Estimated by a model fitted to DFT

ML-predicted r2SCAN+rVV10 gives the Cu$_{2}$CdSnTe$_{4}$(101)/Bi$_{2}$MgO$_{6}$(110) interface a work of separation of 1.73 J/m².

ML-predicted r2SCAN+rVV10 predicts that the perovskite CaSnO$_{3}$(001)/Sr$_{3}$SiO(100) interface has a work of separation of 1.6 J/m².

ML-predicted r2SCAN+rVV10 predicts that the Ba$_{3}$SnO(111)/Cu$_{2}$CdSiSe$_{4}$(010) interface (remark: this method failed a lab check: work of separation) has a work of separation of 1.24 J/m².

ML-predicted r2SCAN+rVV10 gives the HoTe(100)/ZrTe(10-10) interface a work of separation of 0.67 J/m².

ML-predicted r2SCAN+rVV10 gives I-42m Cu2CdGeSe4(001) on P-43m Cu3NbSe4(100) a work of separation of 0.73 J/m².

ML-predicted r2SCAN+rVV10 gives the Co$_{2}$Si(101)/CaAl$_{4}$O$_{7}$(100) interface (remark: this method failed a lab check: work of separation) a work of separation of 1.07 J/m².

ML-predicted r2SCAN+rVV10 gives the Cd(0001)/cubic HfO$_{2}$(110) interface (remark: this method failed a lab check: work of separation) a work of separation of 0.66 J/m².

ML-predicted r2SCAN+rVV10 predicts that the NiB(010)/CuTe(001) interface has a work of separation of 0.76 J/m².

ML-predicted r2SCAN+rVV10 gives the CaCrO$_{4}$(100)/HfS$_{2}$(0001) interface a work of separation of 0.29 J/m².

ML-predicted r2SCAN+rVV10 predicts that P6/mmm LaGa2(0001) on R-3m TlSbTe2(0001) (remark: this method failed a lab check: work of separation) has a work of separation of 1.82 J/m².

ML-predicted r2SCAN+rVV10 gives the SiTe$_{2}$(01-11)/CuAl(10-1) interface a work of separation of 1.31 J/m².

ML-predicted r2SCAN+rVV10 gives Pm-3n Nb3Au(100) on R-3c Al2O3(11-23) (remark: this method failed a lab check: work of separation) a work of separation of 2.33 J/m².

ML-predicted r2SCAN+rVV10 predicts that Cd(0001) in contact with N-terminated TaN(0001) (tungsten carbide structure) (remark: this method has passed no lab check, and failed one on pairs that react) has a work of separation of 1.53 J/m².

ML-predicted r2SCAN+rVV10 predicts that the Nb$_{3}$S$_{4}$(10-10)/LiTl(100) interface has a work of separation of 1.43 J/m².

ML-predicted r2SCAN+rVV10 predicts that the In(110)/YAg(110) interface has a work of separation of 1.98 J/m².

ML-predicted r2SCAN+rVV10 predicts that P63/mcm Hf5Ge3(10-10) on Pnma NdGaO3(100) (remark: this method failed a lab check: work of separation) has a work of separation of 3.08 J/m².

ML-predicted r2SCAN+rVV10 predicts that Pmmn Cu3Ge(100) on Pnma NiSi(001) has a work of separation of 2.52 J/m².

ML-predicted r2SCAN+rVV10 predicts that P63/mmc NbSe2(0001) on I41/amd YVO4(100) (remark: this method failed a lab check: work of separation) has a work of separation of 0.38 J/m².

ML-predicted r2SCAN+rVV10 predicts that AgMg(110) in contact with CoO-terminated PtCoO$_{2}$(01−11) (delafossite type) (remark: this method has passed no lab check, and failed one on pairs that react) has a work of separation of 2.31 J/m².

ML-predicted r2SCAN+rVV10 predicts that the Ge$_{2}$ON$_{2}$(110)/Cs$_{2}$PtC$_{2}$(10-10) interface has a work of separation of 1.15 J/m².

ML-predicted r2SCAN+rVV10 gives P-3m1 HfTe2(0001) on Fddd Ag2SO4(001) (remark: this method failed a lab check: work of separation) a work of separation of 0.43 J/m².

ML-predicted r2SCAN+rVV10 gives the RuO$_{2}$(110)/ScPdSb(100) interface (remark: this method failed a lab check: work of separation) a work of separation of 2.71 J/m².

ML-predicted r2SCAN+rVV10 predicts that the NiSi(001)/PtSn(10-10) interface has a work of separation of 2.15 J/m².

ML-predicted r2SCAN+rVV10 gives the Ca$_{4}$Sb$_{2}$O(001)/BaHI(001) interface a work of separation of 0.44 J/m².